Surrogate-model predictions

compound  functional  remark  work of separation [J/m²]
rhombohedral KNdS$_2$(10$\bar{1}$4) on top of tetragonal Cu$_2$CdSiTe$_4$(001)  estimated r2SCAN+rVV10  -  0.59
AuCu3-type TmIn$_3$(110) on top of tetragonal TaMoN(001)  estimated r2SCAN+rVV10  -  1.63
P6/mmm YB2(10-11) on P4/mcc NbTe4(110)  estimated r2SCAN+rVV10  -  1.73
Mn5Si3-type Y$_5$Si$_3$(10$\bar{1}$0) on top of orthorhombic LaYO$_3$(001)  estimated r2SCAN+rVV10  this method failed a lab check: work of separation  2.03
cubic TiRu(100) on top of orthorhombic YAlO$_3$(110)  estimated r2SCAN+rVV10  this method failed a lab check: work of separation  2.12
cubic BaZrO$_3$(100) on top of cubic GaP(110)  estimated r2SCAN+rVV10  -  0.72
tetragonal MnIr(110) on top of rhombohedral Sr$_2$NI(0001)  estimated r2SCAN+rVV10  this method failed a lab check: work of separation  0.55
P4mm BaTiO3(110) on R-3m SrCN2(11-20)  estimated r2SCAN+rVV10  -  1.08